According to an ML model of the study of adsorption in HSE06+D4 (starting from r²SCAN's structures), a (110)-oriented Co2 In2 Mn1 surface (Immm, no. 71) has a ΔE$_{ads}$(CH$_{3}$) at the HSE06-D4 level of 0.5 eV.
At the ML model of the study of adsorption in HSE06 (starting from r²SCAN+rVV10's structures) level, a (100)-oriented Cu3 Mg2 N5 surface (Cmmm, no. 65) shows an adsorption energy E$_{ads}$ of C at the HSE06 level of 3.8 eV.
At the ML-DFT-r2SCAN level, a (110)-oriented Fe6 Ge9 Sc4 Ti3 surface (Pm$\bar{3}$n, no. 223) shows a r²SCAN adsorption energy of H$_{2}$O of -1.1 eV.
According to an ML model of the study of adsorption in HSE06 (starting from r²SCAN's structures), a (11$\bar{2}$0)-oriented C2 Sb2 Sc1 Zr2 surface (P$\bar{3}$m1, no. 164) has an adsorption energy E$_{ads}$ of H at the HSE06 level of -0.8 eV.
According to ML-DFT-r2SCAN, a (100)-oriented Hf1 Pd2 Si2 surface (I4/mmm, no. 139) has an adsorption energy E$_{ads}$ of H at the r2SCAN level of -0.5 eV.
At the ML-RPBE level, a (010)-oriented Gd2 In1 Ti2 surface (Cmmm, no. 65) shows a RPBE E$_{ad}$(CH$_{3}$) of 0.2 eV.
At the ML-RPBE level, a (201)-oriented In1 Mo1 O4 surface (P$\bar{1}$, no. 2) shows a RPBE ΔE$_{ads}$(*H) of -0.1 eV.
At the ML-RPBE level, a (110)-oriented Ce3 O8 Pd2 surface (I4/mmm, no. 139) shows a RPBE ΔE$_{ads}$(*O) of 2.5 eV.
At the ML-DFT-r2SCAN level, a (0001)-oriented Mg5 Sr1 surface (P6/mmm, no. 191) shows an adsorption energy E$_{ads}$ of H at the r2SCAN level of -0.5 eV.
According to ML-DFT-r2SCAN, a (31$\bar{3}$)-oriented Pt1 Sr1 surface (C2/m, no. 12) has an adsorption energy E$_{ads}$ of H at the r2SCAN level of -0.7 eV.
According to ML-BEEF-vdW, on RPBE's structures, a (211)-oriented Ga1 Nb4 Ni1 surface (P4/mcc, no. 124) has a ΔE_CO* (BEEF-vdW) of -2.5 eV.
According to ML-DFT-r2SCAN, a (110)-oriented In2 Pt1 Ti1 surface (F$\bar{4}$3m, no. 216) has an adsorption energy E$_{ads}$ of C at the r2SCAN level of 2.5 eV.
At the ML-DFT-r2SCAN level, a (0001)-oriented Cr2 Te4 Tl1 surface (R$\bar{3}$m, no. 166) shows a r²SCAN adsorption energy of OH of 1.1 eV.
According to ML-RPBE, the (110) surface of Ca5RhPd2 (Pbam) has a RPBE ΔE$_{ads}$(*O) of -1.7 eV.
At the ML-DFT-r2SCAN level, a (001)-oriented Al3 Y2 Zn1 surface (Fmmm, no. 69) shows an adsorption energy E$_{ads}$ of H at the r2SCAN level of -0.8 eV.
At the ML-RPBE level, the (100) surface of NaCu3Ni4O12 (Im-3) shows a RPBE ΔE$_{ads}$(*Cl) of 0.1 eV.
According to ML-DFT-r2SCAN, a (100)-oriented Ce2 Cu1 S4 surface (Fd$\bar{3}$m, no. 227) has an adsorption energy E$_{ads}$ of H at the r2SCAN level of -0.1 eV.
According to ML-BEEF-vdW, on RPBE's structures, a (0001)-oriented N3 Zn5 surface (R$\bar{3}$, no. 148) has an energy of adsorption E$_{ad}$ of hydrogen at the BEEF-vdW level of -0.5 eV.
According to an ML model of the study of adsorption in HSE06+D4 (starting from r²SCAN's structures), a (0001)-oriented Ga10 Mg4 Zn7 surface (P$\bar{3}$, no. 147) has a Cl adsorption energy (HSE06+D4) of -1.2 eV.
At the ML-RPBE level, a (001)-oriented Ag1 Ir2 Ni1 surface (P4/mmm, no. 123) shows a RPBE ΔE$_{ads}$(*N) of 1.5 eV.
At the ML-DFT-r2SCAN level, a (20$\bar{2}$1)-oriented Ag2 Er1 In1 surface (P$\bar{6}$m2, no. 187) shows a r²SCAN adsorption energy of CO of -1.6 eV.
According to an ML model of the study of adsorption in HSE06+D4 (starting from r²SCAN+rVV10's structures), the (110) surface of TbNiB4 (Pbam) has a ΔE$_{ads}$(CO) at the HSE06-D4 level of -2.1 eV.
At the ML model of the study of adsorption in HSE06+D4 (starting from r²SCAN's structures) level, a (111)-oriented La1 N8 Zr6 surface (Fm$\bar{3}$m, no. 225) shows a H adsorption energy (HSE06+D4) of -1.4 eV.
At the ML-RPBE level, a (110)-oriented Ca2 O7 P2 surface (C2/m, no. 12) shows a RPBE ΔE$_{ads}$(*C) of 4.8 eV.
At the ML-DFT-r2SCAN level, a (11$\bar{2}$0)-oriented Mo1 O1 surface (R3m, no. 160) shows an adsorption energy E$_{ads}$ of H at the r2SCAN level of -0.7 eV.
According to ML-RPBE, a (001)-oriented Au2 Co2 Sm1 surface (I4/mmm, no. 139) has a RPBE ΔE$_{ads}$(*H) of -0.1 eV.
According to ML-RPBE, the (112) surface of Pd8Ni3 (C2/m) has a RPBE ΔE$_{ads}$(*H) of -0.4 eV.
According to ML-RPBE, a (001)-oriented Pd1 Ta1 surface (P4/nmm, no. 129) has a RPBE E$_{ad}$(CO) of -0.8 eV.
At the ML-RPBE level, a (201)-oriented Al14 Ta1 surface (P4$_{2}$/mnm, no. 136) shows a RPBE E$_{ad}$(CH$_{3}$) of 0.5 eV.
At the ML model of the study of adsorption in HSE06 (starting from r²SCAN+rVV10's structures) level, the (001) surface of Nb2RuS6 (Cm) shows an adsorption energy E$_{ads}$ of S at the HSE06 level of 1.3 eV.
At the ML-RPBE level, a (10$\bar{1}$4)-oriented C2 Hf1 Nb2 surface (R$\bar{3}$m, no. 166) shows a RPBE ΔE$_{ads}$(*Cl) of -2.4 eV.
At the ML-BEEF-vdW, on RPBE's structures level, a (110)-oriented O7 Sr2 V2 surface (P$\bar{1}$, no. 2) shows an energy of adsorption E$_{ad}$ of hydrogen at the BEEF-vdW level of 0.0 eV.